Estimates, from a fitted model

For each compound: ML-estimated thermal conductivity κ [W m⁻¹ K⁻¹]; ML-estimated Vickers hardness H_V [GPa]; ML-estimated energy of formation [eV/atom]; ML-estimated volume per atom [Å³]
Sc₀.₇Lu₁.₃Si₂O₇ (#12): 5.6 11.0 -3.54 12.16
AgKS: 1.07 0.53 -0.79 24.4
CaSiS₃: 1.77 2.72 -1.52 22.6
Zn₀.₇Mg₀.₃Se: 4.23 1.54 -1.05 23.6
Fe₀.₉₂Ge₀.₀₈: 20.8 5.2 -0.03 12.00
Ce₂NiO₄: 3.01 7.9 -3.11 13.16
AgLiSe: 1.02 0.74 -0.73 19.21
InTiNi: 5.5 6.2 -0.37 16.45
Nb₀.₀₁Ti₀.₉₉C₀.₉₆₉: 45.5 30.5 -0.97 10.60
Ag12S13Cl4: 0.315 0.74 -0.25 21.5
BiLiGeO: 7.4 2.71 -0.98 19.02
ZnIn₂GeS₆: 1.65 3.28 -0.75 23.1
Cu₃NbS₃.₆₉Se₀.₃₁: 3.16 3.45 -0.70 20.4
Ge0.9Sn0.1Se: 0.91 1.33 -0.29 23.9
Ge₀.₀₄Pb₀.₉₆O₂ (#136): 11.0 5.4 -0.99 13.64
LiI2Br5: 0.64 0.78 -0.53 33.2